About these data: all values are estimated by a machine-learned model of the named method and are neither calculated nor measured. Some random noise has been added.

The value we adopt for the ML-estimated DFT-HSE06 pair binding energy (> 0 is attractive) for neutral defects of Be on Sc's site next to interstitial Au in cubic Sc2O3 (Ia-3) is 3.2 eV.
Estimated binding energy (positive if bound) for neutral pair from neutral constituents for silicon-site sulfur paired with the chromium interstitial in zinc-blende SiGe (an ordered alloy) (ML-estimated DFT-HSE06): 0.7 eV.
Estimated trapping energy (energy released when the neutral cluster binds one more neutral interstitial) for the complex formed when an interstitial Pt atom joins a vacancy decorated with three Mg on adjacent substitutional sites in Si (ML-estimated DFT-HSE06): about 2.8 eV.
The predicted binding energy (positive if they attract) (between neutral defects) for O on Ge's site next to interstitial Mo in diamond-cubic Ge (Fd-3m), using ML-estimated DFT-HSE06, is 2.62 eV.
Within the ML-estimated DFT-HSE06 approximation, the pair binding energy (neutral defects, isolated defects minus complex) for the Se(O)–Co(Be) center in bromellite (BeO) takes the value about 1.1 eV.
Q: What is the ML-estimated DFT-r2SCAN relaxed work of adhesion for magnesium fluoride (100) coated with nickel monoaluminide (110), with O impurities at 9.3e14 cm⁻² at the boundary (remark: not checked against measurements)? A: 0.40 J m⁻².
We report the ML-estimated DFT-r2SCAN dopant segregation energy for Sb on the Si sublattice in the interfacial region of gold (fcc)/silicon(111) (remark: an idealized interface) as -0.56 eV.
Evaluating the neutral-state binding energy for the nearest-neighbour pair of substitutional Sn on the W site and an extra Fe atom on the monolayer in tungsten diselenide monolayer with ML-estimated DFT-HSE06 gives 2.9 eV.
The ML-estimated r2SCAN+rVV10 functional places the film-substrate work of separation (including relaxation, with the impurity remaining on the surface where it is more stable) for the gold(001)/palladium silicide (11-21) interface after the addition of 5.6e14 O atoms per square centimetre (remark: this method has passed no lab check, and failed one on pairs that react) at 1.5 J m⁻².
Based on ML-estimated DFT-r2SCAN, the interface segregation energy (referenced to the dopant inside the semiconductor, negative if the best interface site attracts it) for interstitial Ag at the interface of a-Al0.9Mg0.1O1.45 on SiGe(100) (remark: an idealized interface; a learned potential made the glass) is estimated at -2.0 eV.
According to ML-estimated DFT-r2SCAN, the relaxed separation energy per unit area for molybdenum(110) on SrO-terminated strontium titanate (001) with 8.2 atoms of S per square nanometre where the two meet (remark: not checked against measurements) equals 0.4 J m⁻².
If you need the segregation energy per dopant atom for one Zr atom in an interstitial position at the boundary between silicon(111) and a film of magnesium (remark: an idealized interface), ML-estimated DFT-r2SCAN gives -1.4 eV.
For a scandium dopant on a gallium site complexed with a tin dopant on a gallium site in gallium antimonide GaSb, we find the ML-estimated DFT-HSE06 binding energy Eb (neutral pair from neutral constituents, energy cost of separating the pair) to be 0.9 eV.
